A machine-learned model estimated all of the following values to approximate the stated functional; they are not calculations or measurements. Some random noise has been added.

Q: What is the estimated r2SCAN interfacial work of separation (both surfaces relaxed, impurity retained by the one that binds it more strongly) for Zr(0001) deposited over 1.2e15 N atoms per square centimetre on A-type sesquioxide-type La2O3(0001) (remark: not checked against measurements)? A: 1.1 J/m².
For the K(110)/molybdenum disilicide-type WSi2(001) interface after the addition of 2/3 ML of Zr (remark: this method has passed no lab check, and failed one on pairs that react), estimated r2SCAN+rVV10 gives the work of separation (relaxed separated slabs minus the joined interface, per unit area, with the impurity on its preferred side) as 1.1 J/m2.
The estimated r2SCAN functional places the work of separation for Co(0001) on HfO2(111) (baddeleyite structure) with 12.3 atoms of Cl per square nanometre trapped beneath the film (remark: not checked against measurements) at 0.5 J/m².
Method: estimated r2SCAN+rVV10; property: work of adhesion (energy per area to part the interface into relaxed surfaces, leaving the impurity where the energy is lower); structure: Mo(110) deposited over Al at 1/4 monolayer coverage on NbC(001) (rock salt structure) (remark: this method has passed no lab check, and failed one on pairs that react); value: 2.60 J/m2.
This section concerns the interface between RuAl(110) and Al2O3(100) (β-gallia structure) containing a sheet density of 1.0e15 S atoms per cm² (remark: not checked against measurements), whose relaxed work of separation (cost per unit area of detaching the film, with the impurity on the more favourable face) in estimated r2SCAN is 0.02 J/m².
For Al-ended V2AlC(0001) (211 MAX structure) coated with Cu(001), with C at a dose of 9.9e14 cm^-2 at the boundary (remark: this method has passed no lab check, and failed one on pairs that react), the relaxed work of adhesion at the estimated r2SCAN+rVV10 level of theory is 2.1 J/m2.
Next is Ir(111) on V-ended VB2(0001) (aluminium diboride structure) with Cl at a coverage of 3/4 ML where the two meet (remark: not checked against measurements), where estimated r2SCAN puts the relaxed separation work (lower of the values for leaving the impurity on the film or on the substrate) at 0.0 J/m².
Note on the interface between Nb(110) and GaN(10-10) (wurtzite structure) containing C at a coverage of 0.94 ML (remark: not checked against measurements): relaxed work of separation (impurity left on the energetically preferred surface) with estimated r2SCAN is about 1.39 J/m².
This section concerns NiAl(110) bonded to BeAl2O4(100) (olivine structure) with 5.2e14 atoms/cm² of F in between (remark: not checked against measurements), whose separation energy per unit area (after relaxation, impurity kept on the side that minimizes the energy) in estimated r2SCAN is 1.19 J/m².
For an overlayer of Pt(111) on rutile-type SnO2(101) with 12.0 H atoms per square nanometre at the buried interface (remark: this method failed a lab check: a work of adhesion's change between two substrates), the estimated r2SCAN+rVV10 relaxed work of adhesion is 1.01 J/m².
System: an interface holding O impurities at 1.0e15 cm⁻² between Ag(111) and ZrO2(001) (tetragonal zirconia structure) (remark: this method failed a lab check: a work of adhesion's change between two substrates); functional: estimated r2SCAN+rVV10; relaxed separation work: 0.4 J/m².
Estimated r2SCAN puts the work of separation (relaxed, with the impurity staying on whichever surface gives the lower energy) for Ir(111) on ZnGa2O4(001) (spinel structure) with 5.8 atoms of C per square nanometre between them (remark: not checked against measurements) at about 0.6 J/m2.
